ML-r2SCAN+rVV10 gives amorphous B$_{0.69}$Si$_{0.31}$O$_x$N$_y$ (N/(N+O) = 0.34) (remark: a learned potential made the glass) a Young's modulus of 68 GPa.